Surrogate-model predictions

1. 4H-SiC, N_Si-Hᵢ associate: ML-estimated HSE06 hybrid DFT pairing energy for (N_Si-Hᵢ)[−] formed from N_Si[0] + Hᵢ[−] (energy released on pairing) 1.4 eV
2. monoclinic HfO₂ (#14), B_Hf-Ta_Hf associate: estimated HSE06 hybrid DFT pairing energy for (B_Hf-Ta_Hf)[−] formed from B_Hf[−] + Ta_Hf[0] (energy released on pairing) 0.32 eV
3. α-Al2O3 (R-3c), Si on O's site next to interstitial Na: ML-estimated HSE06 hybrid DFT pairing energy for neutral pair from neutral constituents (energy released on pairing) 4.69 eV
4. wurtzite GaN (P63mc), Be on Ga's site next to interstitial Co: surrogate HSE06 hybrid DFT pairing energy for (Be_Ga-Coᵢ)[2+] formed from Be_Ga[0] + Coᵢ[2+] (energy released on pairing) 2.09 eV